Surrogate-model predictions

At the surrogate HSE06 hybrid DFT level, a Ga substitutional neighboring vanadium in an interstitial position in diamond-cubic germanium (remark: shallow levels aren't counted) shows a (0/+1) defect level above the top of the valence band of 0.56 eV.

At the ML-r2SCAN level, Hf in interstitial configuration in charge state +1 in CaF2 (fluorite-type) shows a migration barrier of 1.96 eV.

At the estimated HSE06 level, diffusing Ru interstitials [0] in AlN (wurtzite) shows an activation energy for migration of 1.42 eV.

At the ML-predicted HSE06 level, substitutional Nb on the Si site and the Te-on-C substitution on neighbouring sites in 3C-SiC (remark: shallow levels aren't counted) shows a +2/+1 thermodynamic level (from VBM) of 1.89 eV.